Calculated results with some random noise added

[approximate HSE06] hexagonal La2O3 in P-3m1, single H interstitial as a nearest neighbour of the N_O substitutional defect (remark: the host may rearrange around N_O–H_i(+6); N_O–H_i(+6) may not be converged; the host may rearrange around N_O(+7); N_O(+7) may not be converged): binding energy (positive if they attract) (Fermi level at the host's own trapped hole's level) = -1.24 eV
[approximate HSE06] diamond, one H atom in an interstitial position next to Sn at a site normally held by C: ε(0/-1) referenced to the valence band edge = 4.01 eV
[approximate HSE06] h-BN in P63/mmc, B on N's site next to Si on B's site: binding energy (positive if they attract) (B_N(0) + Si_B(+1) → B_N–Si_B(+1)) = 0.78 eV
[approximate HSE06] alpha-Al2O3 in R-3c, Hf on Al's site next to interstitial O: transition level for +1/-1 relative to the VBM = 3.17 eV
[approximate HSE06] 3C-SiC, single C atom replacing Si adjacent to substitutional C on the Si site: binding energy (positive if they attract) (between neutral defects) = 0.08 eV
[approximate HSE06] beta-Ga2O3 in C2/m, Hf on Ga's site next to a vacancy of O: complex binding energy with E_F at the conduction band's bottom = -0.74 eV
[approximate HSE06] monoclinic HfO2, nearest-neighbor pair of substitutional Ta on the Hf sublattice and a Sr_Hf substitution: binding energy for Sr_Hf(-1) + Ta_Hf(+1) → Sr_Hf–Ta_Hf(0) = 1.07 eV
[approximate r2SCAN] SnO in P4/nmm, interstitial cobalt diffusion, tetragonal, charge +1, unpaired electrons: 2: hopping barrier for long-range diffusion (within the (0 0 1) plane) = 0.77 eV